Estimated by a model fitted to DFT

## 2H-tungsten(IV) sulfide (space group P63/mmc), complex formed by an oxygen interstitial and iron replacing tungsten
ML-predicted HSE06 results
complex binding energy for (Fe_W-O_i)′′ formed from Fe_W′′ + O_i^× (positive means attraction): 0.09 eV

## 4H-carborundum, complex formed by the silicon vacancy and rhenium replacing silicon
ML-estimated HSE06 results
complex binding energy for (Re_Si-V_Si)′′ formed from Re_Si^× + V_Si′′ (positive means attraction): 1.77 eV

## zinc blende GeSi (space group F-43m), complex formed by carbon replacing germanium and arsenic replacing silicon, modeled as an ordered alloy
ML-predicted HSE06 results
complex binding energy for neutral defects (positive means attraction): 0.16 eV

## diamond cubic elemental silicon, complex formed by a substitutional titanium dopant and a substitutional nitrogen dopant
ML-estimated HSE06 results
complex binding energy for neutral defects (positive means attraction): 0.94 eV

## zinc-blende GaAs (space group F-43m), In on Ga's site next to Ti on Ga's site
ML-predicted HSE06 results
complex binding energy for neutral defects (positive means attraction): 0.02 eV

## fluorite calcium difluoride, complex formed by tellurium replacing fluorine and germanium replacing calcium
estimated HSE06 results
remark: shallow levels aren't counted
charge-state transition level (5+/4+) referenced to the VBM: 1.67 eV

## InP (indium monophosphide) (space group F-43m), migration of the oxygen interstitial, zinc-blende, doubly negative
surrogate r2SCAN results
migration barrier: 1.79 eV

## MgO (space group Fm-3m), P migration by the interstitial mechanism, rock-salt, charge +1
ML-estimated r2SCAN results
migration barrier: 1.31 eV

## monoclinic hafnium dioxide, complex formed by lanthanum replacing hafnium and barium replacing hafnium
estimated HSE06 results
complex binding energy for (Ba_Hf-La_Hf)′ formed from Ba_Hf^× + La_Hf′ (positive means attraction): 0.5 eV

## β-gallia, complex formed by scandium replacing gallium and antimony replacing gallium
surrogate HSE06 results
complex binding energy for neutral defects (positive means attraction): 0.09 eV

## GaP (gallium monophosphide) (space group F-43m), migration of the Nb_Ga–V_Ga pair, zinc-blende, doubly negative
ML-estimated r2SCAN results
migration barrier: 2.19 eV

## ZnTe (space group F-43m), Be on Zn's site next to interstitial N
ML-HSE06 results
remark: shallow levels aren't counted
charge-state transition level (0/-) referenced to the VBM: 0.53 eV

## zinc blende ZnS, complex formed by a hydrogen interstitial and a cobalt interstitial
ML-estimated HSE06 results
remark: shallow levels aren't counted
charge-state transition level (3+/2+) referenced to the VBM: 0 eV

## ZnO (space group P63mc), Si migration by the interstitial mechanism, wurtzite, charge 0
ML-r2SCAN results
migration barrier: 0.98 eV

## antiferrodistortive strontium titanium oxide, complex formed by magnesium replacing strontium and aluminum replacing strontium
ML-HSE06 results
complex binding energy for (Al_Sr-Mg_Sr)^• formed from Al_Sr^• + Mg_Sr^× (positive means attraction): 0 eV

## 2H-tungsten(IV) selenide, complex formed by the tungsten vacancy and sulfur replacing selenium
ML-HSE06 results
complex binding energy for (S_Se-V_W)^× formed from S_Se^× + V_W^× (positive means attraction): 0.35 eV